Machine-learning estimates, not calculations

formula, functional, remark, work of separation [J/m²]
Re(0001) deposited on β-Co(110), ML-r2SCAN+rVV10, -, 4.8
Gd₂Sn₂O₇(110) deposited on SrBi₂O₄(100), ML-r2SCAN+rVV10, -, 0.52
Pm-3m TbHg(100) on P63/m Nb3Te4(10-10), ML-r2SCAN+rVV10, -, 2.24
TaNi₂(001) deposited on SrHg(100), ML-r2SCAN+rVV10, -, 2.54
CuMnAs(100) deposited on Pd(100), ML-r2SCAN+rVV10, -, 3.63
I4/mmm In(001) on P21/c MoO2(010), ML-r2SCAN+rVV10, -, 0.97
BiCuS₂(001) deposited on AcOBr(001), ML-r2SCAN+rVV10, -, 0.25
CoGa(110) deposited on KZnF₃(100), ML-r2SCAN+rVV10, this method failed a lab check: work of separation, 0.87
PrH₂(111) deposited on Th(100), ML-r2SCAN+rVV10, -, 1.57
SmSI(0001) deposited on tetragonal PbTiO₃(210), ML-r2SCAN+rVV10, -, 0.3
Ti₆O(0001) deposited on Ga(100), ML-r2SCAN+rVV10, -, 3.41
YZn(110) deposited on TaN(10-10) (P-6m2), ML-r2SCAN+rVV10, -, 2.56
YPt₂(110) deposited on InNbO₄(110), ML-r2SCAN+rVV10, this method failed a lab check: work of separation, 2.84
Na(110) on LaInO3(001) (orthorhombic perovskite structure), ML-r2SCAN+rVV10, this method failed a lab check: a work of adhesion's change between two substrates, 1.16
Co₂FeAl(110) deposited on WTe₂(001), ML-r2SCAN+rVV10, -, 1.12
Mo(110) deposited on ScNbO₄(110), ML-r2SCAN+rVV10, this method failed a lab check: work of separation, 1.62